Machine-learning estimates, not calculations

estimated HSE06 run on θ-Al2O3, interstitial Ta atom in the +2 charge state finished: rate-limiting migration barrier = 1.35 eV
ML-estimated r2SCAN run on SiC [F-43m], substitutional Cd on the Si sublattice diffusing with a Si vacancy, q = -4, 3C finished: energy barrier for diffusion (excluding formation) = 4.12 eV